Learned estimates of DFT results for known or invented materials.

Formula	Space group	Theory	Result
RhRu2Sc2Si	Cmcm	ML-DFT (r2SCAN)	plasma frequency 3.5 eV
Al4AuLaSi2	R-3m	ML-DFT (r2SCAN)	plasma energy in r2SCAN 3.7 eV
Co5Ga6	Immm	ML-DFT (r2SCAN)	plasma frequency 3.0 eV
Co6Fe6Y	Immm	ML-DFT (r2SCAN)	plasma frequency 4.2 eV
ZrYMg2O	R-3m	ML-r2SCAN+rVV10	plasma frequency 3.4 eV
Pd3Au2Cu	P-3m1	ML-r2SCAN, from the Fermi surface	mean plasma frequency 5.9 eV
MoCaGeC	P-6m2	ML-DFT (r2SCAN)	plasma frequency 4.1 eV
In2PtTi	P4/mmm	ML-DFT (r2SCAN)	plasma frequency 3.7 eV
Mn3RhSe8	R-3m	ML-r2SCAN+rVV10	plasma frequency 2.1 eV
Al4Pt5Zr	P4/mmm	ML-DFT (r2SCAN)	plasma frequency 6.0 eV
Ac6Mg5Y	P-31m	ML-DFT (r2SCAN)	plasma frequency 2.5 eV
CaIr2Al4	P42/mbc	ML-DFT (r2SCAN)	plasma frequency 4.2 eV